Wherever a method is named below, the value is a machine-learned estimate of what it would give, not a calculation or measurement. Some random noise has been added.

If ML-estimated DFT-r2SCAN is used for a single S interstitial located at the Si(001)/a-HfSiO4 boundary (remark: an idealized interface; a learned potential made the glass), the resulting interfacial dopant segregation energy is -2.4 eV.
Here the binding energy (positive if bound) for neutral pair from neutral constituents for a complex of Br substituting for O and Sb substituting for O in rutile GeO₂ is given by ML-estimated DFT-HSE06 as 1.17 eV.
ML-estimated r²SCAN+rVV10 predicts the relaxed interfacial work of separation for Sb(0001) in contact with NaCl(001) across an interface containing 4.8 atoms of Ti per square nanometre (remark: this method failed a lab check: a work of adhesion's change between two substrates) to be 0.3 J/m^2.
Our ML-estimated DFT-r2SCAN estimate of the interfacial segregation energy for one As atom in place of a host Ge atom placed at the TaC-on-Ge(110) interface (remark: an idealized interface) is -1.4 eV.
